{"formula": "AuSb2/AlGaN2(0001) stack", "xc": "ML-r2SCAN with HSE06 band edges", "remark": "this method failed a lab check", "barrier height ΦBn [eV]": 1.4}
{"formula": "Ru/F-terminated diamond(110) stack", "xc": "ML-r2SCAN with HSE06 band edges", "remark": "this method failed a lab check", "barrier height ΦBn [eV]": 1.3}
{"formula": "YGa6/GaSb(001) stack", "xc": "ML-r2SCAN with HSE06 band edges", "remark": "this method failed a lab check", "barrier height ΦBn [eV]": 0.2}
{"formula": "IrSi/ZnO(10-10) stack", "xc": "ML-r2SCAN with HSE06 band edges", "remark": "this method failed a lab check", "barrier height ΦBn [eV]": -0.1}
{"formula": "ScNi/InGaP2(001) stack", "xc": "ML-r2SCAN with HSE06 band edges", "remark": "this method failed a lab check", "barrier height ΦBn [eV]": 0.5}
{"formula": "RuO2/diamond(110) stack", "xc": "ML-r2SCAN with HSE06 band edges", "remark": "this method failed a lab check", "barrier height ΦBn [eV]": 3.8}
{"formula": "Ti3Ir/Ge(001) stack", "xc": "ML-r2SCAN with HSE06 band edges", "remark": "this method failed a lab check", "barrier height ΦBn [eV]": 0.4}
{"formula": "ErGa3/β-Ga2O3(100) stack", "xc": "ML-r2SCAN with HSE06 band edges", "remark": "this method failed a lab check; 4f levels left out", "barrier height ΦBn [eV]": 0.0}
{"formula": "CuSe2/GaP(110) stack", "xc": "ML-r2SCAN with HSE06 band edges", "remark": "this method failed a lab check", "barrier height ΦBn [eV]": 1.3}
{"formula": "ScAu/β-Ga2O3(100) stack", "xc": "ML-r2SCAN with HSE06 band edges", "remark": "this method failed a lab check", "barrier height ΦBn [eV]": 0.0}
{"formula": "In/diamond(110) stack", "xc": "ML-r2SCAN with HSE06 band edges", "remark": "this method failed a lab check", "barrier height ΦBn [eV]": 4.1}
{"formula": "Ca3Au/Ge(110) stack", "xc": "ML-r2SCAN with HSE06 band edges", "remark": "this method failed a lab check", "barrier height ΦBn [eV]": 0.6}